Machine-learning estimates, not calculations

formula  system  theory  migration barrier [eV]
cuprite dicopper oxide  Co_i diffusion, doubly positive  ML-r2SCAN  0.57
orthorhombic yttrium trifluoride  Cr_i diffusion, doubly positive  estimated r2SCAN  1.56